- Zn₂PN₃(100) (Cmc2₁) on top of OsAs₂(010) (Pnnm): ML-r2SCAN+rVV10 (remark: this method failed a lab check) work of separation 0.9 J/m²
- Ag2SiO3 in P212121, Ag migration by the vacancy mechanism, charge: 1, path: the easiest: ML-r2SCAN on a learned potential's paths migration barrier 0.2 eV
- ordered Li₀.₇₅Na₀.₂₅Cl in I4̄3m, No. 217, point defect Na_Li: ML-r2SCAN with HSE06 band edges (remark: further charges may be stable) transition level above valence band (+1/0) 1.3 eV
- TiB₂/GaP(110) interface: ML-r²SCAN interface energy 1.9 J/m²